Estimated by a model fitted to DFT

ML-estimated r2SCAN+rVV10 predicts that R-3m B13C2(01-15) on P63/mmc Ru(0001) has an interfacial work of separation of 4.37 J m⁻².
ML-estimated r2SCAN+rVV10 predicts that Pu2C3-type Y2C3(100) deposited on monoclinic AlNbO4(001) (remark: this method failed a lab check: work of separation) has an interfacial work of separation of 1.49 J m⁻².
ML-estimated r2SCAN+rVV10 predicts that bcc K(111) deposited on bcc W(100) has an interfacial work of separation of 0.98 J m⁻².
ML-estimated r2SCAN+rVV10 gives Pm-3m CuAu3(100) on I4/mcm Hf2Si(001) an interfacial work of separation of 4.35 J m⁻².
ML-estimated r2SCAN+rVV10 gives cubic LuRh2(110) deposited on rhombohedral NiCl2(0001) (remark: this method failed a lab check: work of separation) an interfacial work of separation of 0.61 J m⁻².
ML-estimated r2SCAN+rVV10 predicts that P63/mmc C(0001) on Cmcm Pd3S(111) has an interfacial work of separation of 0.67 J m⁻².
ML-estimated r2SCAN+rVV10 gives cubic HfC(100) deposited on trigonal La2O3(0001) (remark: this method failed a lab check: work of separation) an interfacial work of separation of 1.44 J m⁻².
ML-estimated r2SCAN+rVV10 predicts that orthorhombic CuTe(001) deposited on monoclinic LuNbO4(110) (remark: this method failed a lab check: work of separation) has an interfacial work of separation of 0.38 J m⁻².